1. TiRu₂ in #194: ML-DFT (r2SCAN) universal anisotropy index 0.34
2. amorphous aluminum zirconium oxide (Al₀.₆₅Zr₀.₃₅O₁.₆₇₅): ML-r2SCAN+rVV10 (remark: a learned potential made the glass) mean bond length 1.949 Å
3. RbHfH5 in Cmce, H vacancy: ML-hybrid DFT (HSE06) (remark: further charges may be stable) transition level below conduction band (+1/0) 0.68 eV
4. CoCr₂Se₄ in #12: ML-DFT (r2SCAN) predicted gap slope with log volume 2.03 eV